ML estimates for known or invented materials (not calculations).

At the ML-r²SCAN+rVV10 level, hexagonal PbI₂(0001) [4H polytype] on top of α-GaGeTe(0001) (remark: this method failed a lab check) shows a work of separation of 0.18 J/m². At the ML-r²SCAN+rVV10 level, tetragonal MoSi₂(001) on top of CsCl-type TiTc(110) (remark: this method failed a lab check) shows a work of separation of 4.71 J/m². According to ML-r²SCAN+rVV10, orthorhombic HfSi(110) on top of CsCl-type HoMg(100) (remark: this method failed a lab check) has a work of separation of 2.72 J/m². According to ML-r²SCAN+rVV10, orthorhombic CaTiO₃(100) on top of hexagonal Sc₅Si₃(101̄0) (remark: this method failed a lab check) has a work of separation of 2.40 J/m². According to ML-r²SCAN+rVV10, Pbcn CaNb2O6(100) on Fm-3m BaO(100) (remark: this method failed a lab check) has a work of separation of 1.21 J/m². According to ML-r²SCAN+rVV10, B1 LiF(100) on top of cubic BaTe(100) (remark: this method failed a lab check) has a work of separation of 0.26 J/m². At the ML-r²SCAN+rVV10 level, B1 MgO(100) on top of tetragonal Si₃Ge(112) [diamond structure (110)] (remark: this method failed a lab check) shows a work of separation of 0.53 J/m². According to ML-r²SCAN+rVV10, cubic CaTe(100) on top of cubic ZnS(110) (remark: this method failed a lab check) has a work of separation of 0.32 J/m². According to ML-r²SCAN+rVV10, orthorhombic AuSn₄(010) on top of hexagonal Mg(101̄0) (remark: this method failed a lab check) has a work of separation of 1.32 J/m². According to ML-r²SCAN+rVV10, pyrite-type PdSb₂(110) on top of cubic GaSb(110) (remark: this method failed a lab check) has a work of separation of 1.26 J/m². At the ML-r²SCAN+rVV10 level, face-centered cubic Ag(111) on top of tetragonal BaHfN₂(001), lattice match 2 (remark: this method failed a lab check) shows a work of separation of 0.75 J/m². According to ML-r²SCAN+rVV10, Pm-3m YMg(100) on P-3m1 BaMg2As2(10-11) (remark: this method failed a lab check) has a work of separation of 1.15 J/m². According to ML-r²SCAN+rVV10, F-43m ErAuSn(100) on Amm2 KNbO3(100) (remark: this method failed a lab check) has a work of separation of 0.80 J/m². At the ML-r²SCAN+rVV10 level, trigonal Ni₂In₃(011̄1) on top of tetragonal LaCuOSe(102) (remark: this method failed a lab check) shows a work of separation of 1.02 J/m². At the ML-r²SCAN+rVV10 level, orthorhombic SrSi₆N₈(100) on top of cubic MgSe(100) (remark: this method failed a lab check) shows a work of separation of 1.21 J/m². At the ML-r²SCAN+rVV10 level, body-centered cubic V(110) on top of B2 TbZn(111) (remark: this method failed a lab check) shows a work of separation of 3.26 J/m². According to ML-r²SCAN+rVV10, rhombohedral Ti₅Al₂C₃(0001) on top of tetragonal SnO₂(110), lattice match 2 (remark: this method failed a lab check) has a work of separation of 4.40 J/m². According to ML-r²SCAN+rVV10, orthorhombic LaLuO₃(100) on top of cubic AlSb(100) (remark: this method failed a lab check) has a work of separation of 1.40 J/m². According to ML-r²SCAN+rVV10, cubic LaZn(100) on top of orthorhombic AlInN₂(010) [wurtzite (10-10)] (remark: this method failed a lab check) has a work of separation of 2.74 J/m². According to ML-r²SCAN+rVV10, rhombohedral KLuS₂(101̄1) on top of cubic FeS₂(100) (remark: this method failed a lab check) has a work of separation of 0.61 J/m². According to ML-r²SCAN+rVV10, P-4m2 AlGaAs2(100) [zincblende (110)] on P-4m2 AlInAs2(100) [zincblende (110)] (remark: this method failed a lab check) has a work of separation of 1.97 J/m². According to ML-r²SCAN+rVV10, layered hexagonal MgMoN₂(101̄2) on top of cubic AgBr(110), lattice match 2 (remark: this method failed a lab check) has a work of separation of 1.24 J/m². According to ML-r²SCAN+rVV10, Pbcn Mo2C(010) on Fm-3m HgF2(100), fit 4 (remark: this method failed a lab check) has a work of separation of 3.97 J/m². At the ML-r²SCAN+rVV10 level, orthorhombic BaAg₂(112) on top of rhombohedral NiS(112̄0) (remark: this method failed a lab check) shows a work of separation of 1.89 J/m². At the ML-r²SCAN+rVV10 level, tetragonal TaO₂(100) on top of P₂Se₃(010) (P2₁/c) (remark: this method failed a lab check) shows a work of separation of 0.44 J/m². According to ML-r²SCAN+rVV10, orthorhombic Sr₂Si(100) on top of cubic HfC(100) (remark: this method failed a lab check) has a work of separation of 1.04 J/m². According to ML-r²SCAN+rVV10, orthorhombic YGe₃(010) on top of orthorhombic Sc₂Se₃(001) (remark: this method failed a lab check) has a work of separation of 1.40 J/m². According to ML-r²SCAN+rVV10, P42/mnm TaO2(100) on Fd-3m Si(111) (remark: this method failed a lab check) has a work of separation of 1.88 J/m². At the ML-r²SCAN+rVV10 level, cubic AlAs(111)A on top of NaYSe₂(0001) (R3̄m) (remark: this method failed a lab check) shows a work of separation of 0.70 J/m². At the ML-r²SCAN+rVV10 level, cubic CaF₂(110) on top of tetragonal SrS₂(112) (remark: this method failed a lab check) shows a work of separation of 0.85 J/m². At the ML-r²SCAN+rVV10 level, I4/mmm ZrAl3(001) on P-6m2 TaN(11-20) (remark: this method failed a lab check) shows a work of separation of 3.63 J/m². According to ML-r²SCAN+rVV10, orthorhombic ZnSb(100) on top of cubic ZrO₂(110), lattice match 2 (remark: this method failed a lab check) has a work of separation of 0.70 J/m².